Learned estimates of DFT results for materials that may not exist (not calculations):

| formula | method | CBO (film − the substrate) [eV] |
|---|---|---|
| R3m CsGeI3(11-20) on R3m SrMnAs3(11-20) | ML-r2SCAN+rVV10 with HSE06 band edges | -0.34 |
| tetragonal copper zinc germanium selenide (101)/hexagonal molybdenum ditelluride (0001) stack | ML-r2SCAN+rVV10 with HSE06 band edges | -0.40 |
| Fd-3m Si(100) on P21/m PbTi3O7(001) | ML-r2SCAN+rVV10 with HSE06 band edges | 0.06 |
| cubic sodium chloride (100)/cubic indium arsenide (110) stack | ML-r2SCAN+rVV10 with HSE06 band edges | 3.24 |